Surrogate-model predictions

Formula; Theory; Remark; Work of separation [J/m²]
I4/mmm NbGa3(101) on Im-3m K(110); ML-r2SCAN+rVV10; -; 1.1
trinickel phosphide (100)/rubidium tetrachlorozincate (010); ML-r2SCAN+rVV10; this method failed a lab check: work of separation; 0.5
Gd2BiO2(001)/LaNi2(100); ML-r2SCAN+rVV10; -; 2.4
Cu2ZnSiTe4(001)/potassium niobate (100); ML-r2SCAN+rVV10; -; 0.6
magnesium niobate (100)/lanthanum rhodate (110); ML-r2SCAN+rVV10; -; 2.6
trivanadium silicide (111)/sodium telluride (111); ML-r2SCAN+rVV10; this method failed a lab check: work of separation; 0.8
trimolybdenum silicide (100)/barium hexafluorostannate (01-12); ML-r2SCAN+rVV10; this method failed a lab check: work of separation; 0.7
R-3m PtCoO2(01-12) on F-43m ZnTe(110); ML-r2SCAN+rVV10; this method failed a lab check: work of separation; 1
Ir2Si(001)/dysprosium dihydride (111); ML-r2SCAN+rVV10; -; 3.1
Pm-3m BaZrO3(100) on P-4m2 AlInP2(001) [zincblende (100)]; ML-r2SCAN+rVV10; -; 1.3
Ti3AlN(111)/YGe3(001); ML-r2SCAN+rVV10; -; 2.9
P-6m2 WC(10-10) on R-3 In6WO12(11-20); ML-r2SCAN+rVV10; this method failed a lab check: work of separation; 1.4